## triclinic NaLa<sub>3</sub>CuSe<sub>4</sub>S<sub>3</sub> (P-1)
ML-r²SCAN results
mean electron effective mass: 1.2 electron masses

## AlAs<sub>0.8125</sub>Sb<sub>0.1875</sub>/Zn<sub>0.6875</sub>Cd<sub>0.3125</sub>S heterojunction grown on GaSb(001)
ML-HSE06 with spin–orbit coupling results
remark: this method failed a lab check
electron barrier from the first layer into the second: -0.4 eV